Machine-learning estimates, not calculations

crystal & symmetry & system & method & result \\
\hline
zinc-blende ZnS & F-43m & As on the Zn sublattice adjacent to substitutional Na on the Zn site & surrogate HSE06 & binding energy when E_F lies at the conduction band's bottom -0.22 eV \\
β-Ga2O3 & - & Mn interstitial beside a K interstitial & ML-estimated HSE06 & binding energy associated with K_i(+1) + Mn_i(+2) → K_i–Mn_i(+3) -0.62 eV \\